Machine-learning estimates, not calculations

* β-Ga2O3, S substituting for O and Se substituting for O on neighbouring sites: estimated HSE06 (remark: shallow levels aren't counted) transition level above valence band (+4/+2) 0.96 eV
* rutile GeO2, complex of Na at a site normally held by Ge and interstitial F at nearest-neighbour separation: ML-estimated HSE06 (remark: shallow levels aren't counted) (-2/-3) level measured from the valence band maximum 2.13 eV
* monoclinic ZrO2, single Hf atom replacing Zr with a single As atom replacing O as its nearest neighbour: ML-predicted HSE06 (remark: shallow levels aren't counted) transition level above valence band (+1/-1) 2.45 eV
* monoclinic HfO2, N at an O site next to a Sn atom occupying a Hf site: surrogate HSE06 binding energy when E_F lies at the host's own trapped hole's level 0.23 eV
* zinc-blende InP, missing indium atom beside yttrium on the indium site: estimated HSE06 binding energy (positive if they attract) (Y_In(0) + v_In(0) → Y_In–v_In(0)) 0.24 eV
* θ-Al2O3, single K interstitial and As occupying one Al site side by side: surrogate HSE06 reaction energy gain for As_Al(-2) + K_i(-1) → As_Al–K_i(-3) 1.64 eV
* WSe2 (P63/mmc), migration of interstitial Fe, bulk 2H, charge +2: ML-estimated r2SCAN activation energy for migration 1 eV
* GaAs, Nb(Ga) diffusing via V(Ga) [-1], zinc-blende: ML-predicted r2SCAN diffusion barrier 2.08 eV
* HfZrO4 (Pc), Hf substituting for Zr next to P replacing a Hf atom, an ordered alloy: ML-predicted HSE06 (remark: shallow levels aren't counted) (-3/-5) level measured from the valence band maximum 5.47 eV
* crystalline InGaZnO4, with Ga and Zn ordered in rows, Be on In's site next to Hf on Zn's site: estimated HSE06 (remark: shallow levels aren't counted) transition level below conduction band (+2/+1) 2.77 eV
* wurtzite ZnO, C on O's site next to N on O's site: estimated HSE06 charge-neutral pair binding energy 1.03 eV
* rock-salt MgO, Cl_i-Na_i complex: estimated HSE06 binding energy (positive if they attract) (Cl_i(+1) + Na_i(+1) → Cl_i–Na_i(+2)) -0.14 eV
* sinoite (Si2N2O), I_N substitutional defect as a nearest neighbour of the O_N substitutional defect: ML-estimated HSE06 (remark: shallow levels aren't counted) ε(+3/+1) above the valence band maximum 2.59 eV
* diamond (carbon), substitutional vanadium dopant next to a substitutional Sn dopant: ML-predicted hybrid DFT (HSE06) binding energy of the complex (> 0 is attractive) for Sn<sub>C</sub>[0] + vanadium<sub>C</sub>[+] -> (Sn<sub>C</sub>–vanadium<sub>C</sub>)[+] 0.08 eV
* zinc-blende SiGe, single O interstitial paired with the F interstitial at nearest-neighbour distance, an ordered alloy: ML-estimated HSE06 binding energy (positive if they attract) (F_i(+1) + O_i(0) → F_i–O_i(+1)) 0.53 eV
* α-quartz SiO2, Cd_Si-V_O complex: ML-predicted HSE06 association energy for Cd_Si(-2) + v_O(0) → Cd_Si–v_O(-2) 1.24 eV
* 2H-MoS2 (P63/mmc), F on S's site next to interstitial K: ML-HSE06 binding energy (attraction positive) for F_S(0) + K_i(+1) → F_S–K_i(+1) 0.19 eV
* diamond cubic Si (Fd-3m), substitutional Ag on the Si sublattice paired with Sb substituting for Si: estimated HSE06 (remark: shallow levels aren't counted) 0/-1 level, VBM-referenced 0.79 eV
* cubic BAs (F-43m), Ge in place of one B atom beside Ag on the B site: ML-HSE06 binding energy (positive if they attract) (Fermi level at the conduction band's bottom) 0.61 eV
* germanium, platinum at a germanium site beside substitutional indium on the germanium sublattice: surrogate HSE06 binding energy (positive if they attract) (In_Ge(-1) + Pt_Ge(0) → In_Ge–Pt_Ge(-1)) 0.45 eV
* zinc-blende AlAs, +2 state of Zr interstitial: ML-estimated r2SCAN rate-limiting migration barrier 1.83 eV
* rhombohedral LaAlO3, one Si atom in place of a host Al atom directly beside a single Be interstitial: estimated HSE06 (remark: shallow levels aren't counted) energy of the +3/+1 transition above the valence band top 4.47 eV
* 3C-SiC, substitutional Sr on the C sublattice diffusing with a C vacancy in charge state +2: surrogate r2SCAN kinetic barrier to long-range diffusion 4.95 eV
* zinc-blende ZnSe, Si at a Zn site next to substitutional Sn on the Zn sublattice: estimated HSE06 energy released by the reaction Si_Zn(0) + Sn_Zn(0) → Si_Zn–Sn_Zn(0) 0.44 eV